Approximate values: calculated results with some random noise added.

For the shift in the Schottky barrier for electrons for the amorphous Ti0.50(Si,Ge)0.50 contact to Si0.5Ge0.5 with In replacing Ge in the film (wide sample 3, site 17, neighbouring atoms 5 Ti, 1 Ge and 3 Si), the approximate HSE06+SOC value is 0.13 eV.
Approximate HSE06 (Ansatz, unrelaxed) | the Sb-for-Si substitution at plane 3, site 4 (4-fold coordinated by Si) in a-Ti0.50Si0.50-on-Si contact sample 14 | shift in the Schottky barrier for electrons | -0.52 eV
The shift in the Schottky barrier for electrons obtained with approximate r²SCAN (VASP, relaxed) for B substituting for Ge in plane 2 (site 3, 2 Ge and 2 Si neighbors) at the a-Ti0.62(Si,Ge)0.38/Si0.5Ge0.5 interface, sample 1 is 0.37 eV.
The short answer is that the approximate r²SCAN (VASP, relaxed) shift in the Schottky barrier for electrons for interstitial Sb in the amorphous film of an a-Ti0.50Si0.50/Si contact (site 2, 3 Ti and 6 Si neighbors, wide sample 7) is about 0.19 eV.
The approximate r²SCAN (VASP, unrelaxed, k points: 4) data give the shift in the Schottky barrier for electrons for P_Si at the a-Ti0.50Si0.50/Si contact (sample 26, plane 2, site 2, neighbours: 1 Ti, 4 Si) as -0.16 eV.
Note that the approximate r²SCAN (VASP, relaxed, spin orbit: False) shift in the Schottky barrier for electrons for In for Si in plane 2 (site 1, with 4 Si as neighbours) at a contact of amorphous Ti0.33Si0.67 on Si, sample 3 is 0.11 eV.
With approximate r²SCAN (VASP, relaxed, spin orbit: False), the shift in the Schottky barrier for electrons for the Sb-for-Si substitution at plane 3, site 1 (4-fold coordinated by Si) in a-Ti0.50Si0.50-on-Si contact sample 7 is about -0.27 eV.
The approximate HSE06+SOC value of the shift in the Schottky barrier for electrons for Ga for Si in plane 1 (site 1, with 3 Ge and 1 Si as neighbours) at a contact of amorphous Ti0.50(Si,Ge)0.50 on Si0.5Ge0.5, wide sample 10 is about -0.07 eV.
Approximate r²SCAN (VASP, relaxed) puts the shift in the Schottky barrier for electrons for Ga for Ge in plane 5 (site 3, with 1 Ge and 3 Si as neighbours) at a contact of amorphous Ti0.50(Si,Ge)0.50 on Si0.5Ge0.5, sample 13 at about 0.52 eV.
Question: For substitutional C on Si site 1 (2 Ge and 2 Si neighbors) in layer 2 of the a-Ti0.50(Si,Ge)0.50/Si0.5Ge0.5 interface (sample 17), what is the shift in the Schottky barrier for electrons in approximate r²SCAN (VASP, relaxed)? Answer: about 0.08 eV.
